# Values estimated by a neural network (not first-principles results)

| Crystal | Symmetry | System | Theory | Remark | Result |
|---|---|---|---|---|---|
| Al17P18H3 | #8 | - | ML-r²SCAN | - | shear modulus 45 GPa |
| Hg2Dy | #191 | - | ML-r2SCAN, quasi-harmonic to first order | - | mean linear thermal expansion at 300 K by r2SCAN 18 10⁻⁶/K |
| Ca3Re/amorphous ZrO2 | - | - | ML-r²SCAN | a learned potential made the glass; this method failed a lab check | effective work function 3.5 eV |
| Ti2ScO5 | #15 | - | ML-r²SCAN | - | bulk modulus 192 GPa |
| InHg2CuS4 | #31 | antisite Hg on the In sublattice (HgIn), in the growth that favours it most | ML-r2SCAN with HSE06 band edges | further charges may be stable | formation energy with Fermi level in mid gap 0.6 eV |
| Zr3Ag/amorphous HfO2, with 7 O/nm² at the interface | - | - | ML-r²SCAN | a learned potential made the glass; this method failed a lab check | effective work function 3.6 eV |
| Ga(010) on Hf-ended SrHfO3(010) (orthorhombic perovskite structure) | - | - | ML-r2SCAN+rVV10 with HSE06 band edges | - | electron barrier 2.4 eV |
| Cu2GeS3 | #9 | substitutional Mn impurity at the Cu site (MnCu), in the growth that favours it most | ML-r2SCAN with HSE06 band edges | further charges may be stable | formation energy with Fermi level in mid gap 0.6 eV |
| GaPtCa4 | #124 | - | ML-r²SCAN | - | estimated band gap 0.0 eV |
| LuEr7Na24Br48(1 0 0) slab | #2 | - | ML-r2SCAN+rVV10 | 4f levels left out | ionization potential 6.9 eV |
| PtSi3As2 | #1 | substitutional C impurity at the As site (CAs) | ML-r2SCAN with HSE06 band edges | further charges may be stable | transition level above valence band (0/-1) 0.0 eV |
| 1L-PtS2/Ti(0001) interface | - | - | ML-r2SCAN+rVV10 | - | unrelaxed work of separation 5.7 J/m² |
| amorphous Ba2Sc2O5/4H-SiC gate stack | - | - | ML-r2SCAN with hybrid band edges | a learned potential made the glass; this method failed a lab check | electron barrier 0.2 eV |
| SnCaGe2O7 | #5 | - | ML-r²SCAN | without LO-TO splitting | highest zone-center phonon 889 cm-1 |
| K2TeO4 | #15 | - | ML-G0W0 with spin-orbit coupling | - | estimated band gap 5.4 eV |
| BiPdBa3 | #11 | - | ML-r2SCAN+rVV10 | - | estimated band gap 0.0 eV |
| interface of Ge with Al0.1875Ga0.8125Sb (substrate: InP0.25Sb0.75(001)) | - | - | ML-HSE06 with spin–orbit coupling | this method failed a lab check | electron barrier from the first layer into the second 1.0 eV |
| bcc Ni | - | aluminum dissolved at low concentration | ML-r²SCAN | - | heat of solution from its element -1.6 eV |
| CoBaS2 | #11 | - | ML-r²SCAN | - | formation energy -1.4 eV/atom |
| Nb(110) (Im-3m) contact to C(111) (Fd-3m) | - | - | ML-r2SCAN+rVV10 with HSE06 band edges | this method failed a lab check | electron barrier 4.3 eV |
| KRbBi2Te4 | R-3m | - | ML-HSE | - | estimated band gap 1.5 eV |
| 1L-GaTe/As(0001) interface | - | - | ML-r2SCAN+rVV10 | - | unrelaxed work of separation 0.2 J/m² |
| ScSn2Bi3 | Cm | - | ML-r2SCAN+rVV10 | - | bulk modulus 49 GPa |
| CdSrFr2At6(1 0 2) slab | #14 | - | ML-r²SCAN | - | surface energy 0.1 J/m2 |